Estimates, from a fitted model

# ML-estimated Debye temperature [kelvins]; ML-estimated Knoop hardness [gigapascals]; ML-estimated formation enthalpy per atom [eV/at.]
Au$_4$AgYb is 178 3.00 -0.42
Co$_{6.13}$Ni$_{2.87}$S$_8$ is 395 3.45 -0.51
Zn$_7$Na$_4$As$_7$ is 253 2.18 -0.43
Ni$_{0.51}$Pt$_{0.49}$ is 319 1.72 -0.10
LaBi$_3$O$_6$ is 255 3.70 -1.86
LaNi2P1.87Ge0.13 [I4/mmm] is 417 6.0 -1.01
Mn2InC is 368 3.96 -0.07
Cu$_3$CdN is 278 3.69 0.12
Ga$_4$V$_2$Ti [I4/mmm, no. 139] is 469 5.4 -0.34
Hf$_2$CsSb$_2$ [I4/mmm, no. 139] is 170 2.95 -0.60
Ru$_{0.97}$Rh$_{0.03}$ [P6$_3$/mmc, no. 194] is 545 3.44 0.00
AgCu$_4$Pr [F$\bar{4}$3m, no. 216] is 261 5.1 -0.18
GaTi$_3$BN is 645 7.9 -1.14
CMo$_6$W$_6$ is 396 5.9 -0.02
Cu$_2$BaGe$_2$Se$_5$ is 223 2.86 -0.72
GaRhO$_4$ [I4$_1$md, no. 109] is 535 13.4 -1.33